{"formula": "Y4Bi2O9", "sg": "C2/m", "xc": "ML-DFT (r2SCAN)", "electronic contribution to the dielectric constant": 4.34}
{"formula": "ZrIr3 on AlGaN2(000-1)", "xc": "ML-r2SCAN with HSE06 band edges", "remark": "this method failed a lab check", "Schottky barrier to the conduction band [eV]": 2.24}
{"formula": "C6H5CuN4O2S", "sg": "P21/c", "case": "(010) surface", "xc": "ML-r2SCAN+rVV10", "ionization potential (IP) [eV]": 4.52}
{"formula": "MoO4Rb", "sg": "P-1", "xc": "ML-DFT (r2SCAN)", "electronic contribution to the dielectric constant": 2.89}
{"formula": "C16H32N4O8S2", "sg": "P-1", "xc": "ML-r2SCAN+rVV10", "rigidity modulus [GPa]": 6.9}
{"formula": "Sn (110) (I4_1/amd) on LaSF (001) (P4/nmm)", "xc": "ML-r2SCAN+rVV10 with HSE06 band edges", "remark": "this method failed a lab check", "Schottky barrier to the conduction band [eV]": -0.02}
{"formula": "Zr2Si/GaAs (100) metal-semiconductor junction", "xc": "ML-DFT (r2SCAN)", "interfacial energy γ [J/m²]": 0.13}
{"formula": "amorphous Sr–Si–Ta–O–N (22.3 at.% Sr, 13.2 at.% Si, 5.8 at.% Ta, 49.9 at.% O and 8.8 at.% N)", "xc": "an ML model of a learned potential", "specific mass [g/cm^3]": 4.54}